Throughout this document, values are a machine-learned model's estimates of what the named functional would produce, not calculations or measurements. Some random noise has been added.

Checked the estimated HSE06 complex binding energy (neutral pair from neutral constituents, isolated defects minus complex) for a Be–Zr defect pair (Be_Ga–Zr_i) in IGZO (P2/m, monoclinic, ordered alloy phase) and got 5.3 eV.
Next is the Hᵢ–P_B complex in cubic AsB, where estimated HSE06 puts the pair binding energy (neutral defects, > 0 is attractive) at 1.40 eV.
Within estimated HSE06, the binding energy (positive if they attract) (between neutral defects) for a defect pair of interstitial Ti and interstitial Ta in zinc-blende BN comes to 3.9 eV.
If estimated HSE06 is used for a defect pair of a carbon-for-selenium substitution and an oxygen-for-selenium substitution in 2H-WSe2, the resulting pairing energy for neutral pair from neutral constituents (positive means attraction) is -0.1 eV.
In the case of Pt_{i}–Fe_{i} in B4 ZnO, the E_bind for neutral pair from neutral constituents (isolated defects minus complex) from estimated HSE06 is about 1.6 eV.
For the complex formed by vanadium incorporated on the Si sublattice and Cu in an interstitial position in 3C-silicon carbide, we find the estimated HSE06 E_b (neutral defects, isolated defects minus complex) to be 0.7 eV.
